Learned estimates of DFT results for known or invented materials.

Compound & Symmetry & Case & Method & Remark & Result \\
\hline
trigonal K$_{2}$ZrTiGe$_{2}$O$_{7}$ & P-3m1 & - & ML-r2SCAN & - & electronic contribution to the dielectric constant from r2SCAN 4.18 \\
YAG(110) covered by gallium arsenide (110) & - & - & ML-r²SCAN+rVV10 with HSE06 band edges & - & valence band discontinuity ΔE$_{v}$ (positive if higher in the film) 3.47 eV \\
single-layer WSi$_{2}$N$_{4}$ contacted by zirconium(0001) & - & - & ML-r²SCAN+rVV10 with HSE06 band edges & this method failed a lab check & electron Schottky barrier 0.41 eV \\
amorphous SiO2/HfO2 with an oxide layer of 50% Gd and 50% Yb & - & - & ML-r2SCAN & a learned potential made the glass; this method failed a lab check; the HfO2 is largely crystalline & ΔVt -0.374 V \\
VWIr2 & Cmmm & (132) surface & ML-r2SCAN & - & work function 4.88 eV \\
Mo5NiP2 & Fmmm & - & ML-r²SCAN+rVV10 & - & ΔH$_{f}$ -0.34 eV per atom \\
terbium nitride (100) covered by platinum dioxide (100) & - & - & ML-r²SCAN+rVV10 with HSE06 band edges & 4f levels left out & valence band discontinuity ΔE$_{v}$ (positive if higher in the film) -0.86 eV \\
rhombohedral KLi$_{6}$RuO$_{6}$ & R-3m & - & ML-r2SCAN & - & ΔH$_{f}$ -1.86 eV per atom \\
monoclinic YbAl$_{5}$Rh$_{4}$ & C2/m & - & ML-r2SCAN & - & plasma frequency 3.49 eV \\
In$_{0.5625}$Al$_{0.25}$Ga$_{0.1875}$As/aluminum arsenide heterojunction on a (001) InP substrate & - & - & ML-HSE06 + spin-orbit coupling & this method failed a lab check & valence band discontinuity ΔE$_{v}$ (positive if higher in the first layer) 0.26 eV \\
In$_{0.4375}$Al$_{0.5625}$As$_{0.75}$Sb$_{0.25}$/Al$_{0.6875}$Ga$_{0.3125}$As$_{0.4375}$Sb$_{0.5625}$ heterojunction on a (001) InP substrate & - & - & ML-HSE06 + spin-orbit coupling & this method failed a lab check & valence band discontinuity ΔE$_{v}$ (positive if higher in the first layer) -0.13 eV \\
monoclinic Mn$_{2}$VFe$_{2}$Co & Cm & - & ML-r2SCAN & - & ΔH$_{f}$ -0.06 eV per atom \\
melt-quenched amorphous (TeO$_{2}$)$_{0.83}$(ZnO)$_{0.14}$(HfO$_{2}$)$_{0.03}$ & - & - & ML-r²SCAN+rVV10 & a learned potential made the glass & Young modulus 47.1 GPa \\
monoclinic KRbAs$_{2}$Br$_{8}$O$_{2}$ & P2$_{1}$ & - & ML-HSE06 & - & predicted E$_{gap}$ 2.73 eV \\
cubic YV$_{2}$ & Fd-3m & (311) surface & ML-r2SCAN & - & surface energy per unit area 1.42 J/m^2 \\
tetragonal Ca$_{2}$OSe & I-42d & (110) surface & ML-r2SCAN & - & ionization energy 4.52 eV \\
amorphous Ti41Sc37La22 oxide & - & - & ML-r2SCAN & a learned potential made the glass & static dielectric constant ε$_{0}$ 24.5 \\
amorphous Si63Al23Sc7Ta7 oxynitride with 37% N & - & - & an ML model of a learned potential & - & density 3.25 g/cm^3 \\
amorphous Ta55Ti30Al15 oxide & - & - & ML-r²SCAN+rVV10 & a learned potential made the glass & formation energy -3.12 eV per atom \\
PmTiO3Br & C2/m & - & ML-r2SCAN & - & r2SCAN-BTE orientationally averaged lattice thermal conductivity at 300 K in the isotopically pure limit 2.34 W/m-K \\
BaLaNi6SnGe3 & Pnma & - & ML-PBEsol & - & electrical resistivity at 300 K 52 μΩ cm \\
monoclinic CeRuGe$_{5}$ & C2/m & - & ML-r2SCAN & - & ΔH$_{f}$ -0.39 eV per atom \\
tetragonal Fr$_{2}$AgGa$_{3}$F$_{12}$ & P-4 & - & ML-r2SCAN & - & electron band mass 0.50 m_e \\
hexagonal SrLa$_{21}$Cu$_{7}$O$_{43}$ & P6$_{3}$mc & - & ML-HSE06, on the structure from r²SCAN & - & ion-clamped dielectric constant 4.71 \\